Estimated by a model fitted to DFT

Formula; Functional; Remark; Work of separation [J/m²]
film of CdF2 (111) (Fm-3m) on BaNiO3 (10-10) (P63/mmc); ML-predicted r²SCAN+rVV10; -; 0.56
film of ThNi2 (10-11) (P6/mmm) on LaN (100) (Fm-3m); ML-predicted r²SCAN+rVV10; this method failed a lab check: work of separation; 1.77
Pm-3m HoMg(100) on P63/mmc LaSeF(10-10); ML-predicted r²SCAN+rVV10; this method failed a lab check: work of separation; 1.7
Tl (0001) on a ZrO2 (101) (tetragonal zirconia structure) substrate; ML-predicted r²SCAN+rVV10; this method failed a lab check: a work of adhesion's change between two substrates; 0.49